# Estimates from a network trained on simulations for possibly hypothetical materials (not simulated directly)

[ML-GGA-PBEsol] EuPtTl2 (Cmcm, no. 63): intrinsic resistivity at 300 K = 26.8 μΩ-cm
[ML-GGA-PBEsol] Sc4CS (Imma, no. 74): intrinsic resistivity at 300 K = 54 μΩ-cm
[ML-r2SCAN meta-GGA] YCuSi (P63/mmc, no. 194): intrinsic resistivity at 300 K = 38.3 μΩ-cm
[ML-r2SCAN meta-GGA] TiNb2N2 (C2/c, no. 15): intrinsic resistivity at 300 K = 50 μΩ-cm
[ML-PBEsol + SOC] ScPtIn (P-62m, no. 189): intrinsic resistivity at 300 K = 59 μΩ-cm
[ML-r2SCAN meta-GGA] CeHg3 (Pm-3m, no. 221): intrinsic resistivity at 300 K = 38.9 μΩ-cm
[ML-r2SCAN meta-GGA] GaPt4Rh4 (I4/mcm, no. 140): intrinsic resistivity at 300 K = 27.7 μΩ-cm
[ML-r2SCAN meta-GGA] La6HfNbIn2C3 (Imm2): intrinsic resistivity at 300 K = 123 μΩ-cm
[ML-r2SCAN meta-GGA] Ti2ZnGaRh4 (I4/mmm): intrinsic resistivity at 300 K = 17.7 μΩ-cm
[ML-PBEsol + SOC] Fe3Co4Al (Im-3m, no. 229): intrinsic resistivity at 300 K = 4.54 μΩ-cm
[ML-r2SCAN meta-GGA] Ru4Ta3O14 (P42/mnm, no. 136): intrinsic resistivity at 300 K = 81 μΩ-cm
[ML-PBEsol + SOC] Sr8Al3 (P-1, no. 2): intrinsic resistivity at 300 K = 133 μΩ-cm
[ML-PBEsol + SOC] Sr4CaZnPt4 (P1, no. 1): intrinsic resistivity at 300 K = 36.5 μΩ-cm
[ML-r2SCAN meta-GGA] Hf4InN3 (Pm-3m): intrinsic resistivity at 300 K = 36.1 μΩ-cm
[ML-r2SCAN meta-GGA] Sc4AsTe3 (Cmmm, no. 65): intrinsic resistivity at 300 K = 46.0 μΩ-cm
[ML-r2SCAN meta-GGA] YRh4B4 (P42/nmc, no. 137): intrinsic resistivity at 300 K = 79 μΩ-cm
[ML-r2SCAN meta-GGA] CoFe3 (Pm-3m): intrinsic resistivity at 300 K = 4.56 μΩ-cm
[ML-r2SCAN meta-GGA] Sr9V8Zn4Ni12 (Immm): intrinsic resistivity at 300 K = 108 μΩ-cm
[ML-r2SCAN meta-GGA] Ta4NbMo (C2/m): intrinsic resistivity at 300 K = 15.6 μΩ-cm
[ML-r2SCAN meta-GGA] Pd2MgAl (P4/mmm, no. 123): intrinsic resistivity at 300 K = 6.5 μΩ-cm
[ML-r2SCAN meta-GGA] Sc2Zr2N3 (C2/m): intrinsic resistivity at 300 K = 37.9 μΩ-cm
[ML-r2SCAN meta-GGA] SnZn (Cmcm, no. 63): intrinsic resistivity at 300 K = 12.4 μΩ-cm
[ML-r2SCAN meta-GGA] HoVB4 (Pbam, no. 55): intrinsic resistivity at 300 K = 40.0 μΩ-cm
[ML-GGA-PBEsol] ErFe4Al9Si6 (P42/nmc, no. 137): intrinsic resistivity at 300 K = 112 μΩ-cm